Machine-learning estimates for materials that may not exist

[ML-r²SCAN] Ir dissolved in Al at 500 K: ΔG_seg at grain boundaries = -0.63 eV
[ML-r²SCAN] largely disordered SrTa/Al₂O₃ gate stack, with 7 interfacial O atoms per nm² (remark: a learned potential made the glass; this method failed a lab check): eWF = 2.99 eV
[ML-HSE] W2O3(PO4)2 (P21/m): estimated band-gap energy = 3.87 eV
[ML-r2SCAN+rVV10 with HSE06 band edges] Cd (0001) on top of HfSiO₄ (101): n-type SBH = 3.31 eV
[ML-r²SCAN] amorphous 23.3Al₂O₃–41.1HfO₂–13.7La₂O₃–21.9TiO₂ (mol%) (remark: a learned potential made the glass): dielectric constant κ (static) = 17.8
[ML-r²SCAN] Yb₃Sc₆Mn₂₈Al₂₆ (Amm2, orthorhombic): bulk elastic modulus = 80 GPa
[ML-r2SCAN+rVV10] Ba₃Sb₂O (Pbam, orthorhombic), at 300 kelvin: lattice thermal conductivity κ_pure of isotopically pure material = 1.20 W/m·K
[ML-HSE] CaRu(PO4)2 (C2/m): estimated band-gap energy = 2.24 eV